- Co$_{4}$Ga$_{3}$Pd (No. 123): ML-r2SCAN (remark: without LO-TO splitting) highest zone-center phonon frequency 275 cm⁻¹
- La$_{2}$CuSnTe$_{5}$ (No. 36): ML-r²SCAN+rVV10 plasma frequency 1.76 eV
- PbWTe$_{3}$ (No. 164): ML-r²SCAN+rVV10 formation energy -0.11 eV per atom
- LaZn$_{4}$/Si(100) Schottky junction, with Be segregated at the interface: ML-r2SCAN interface energy 0.61 J/m²
- P4/mmm TiAl(110) on Pnma TaVO5(100): ML-r²SCAN+rVV10 (remark: this method failed a lab check) work of separation 1.65 J/m²
- LiAs$_{2}$O$_{5}$ (No. 36): ML-r²SCAN+U and HSE06 static dielectric constant 8.9
- ordered ZnTe$_{0.5}$Se$_{0.5}$ (No. 8): ML-HSE06+D3 formation energy -0.67 eV per atom
- Ba$_{6}$Sn$_{2}$OS (No. 225), O vacancy migration, path: the easiest: ML-r²SCAN+U on a learned potential's paths migration barrier 2.72 eV